ML-HSE gives a (010)-oriented monoclinic Tb2ZnHfO6 surface [P21/c, no. 14] (from the bulk band edges) (remark: 4f levels left out) an ionization potential of 7.30 eV.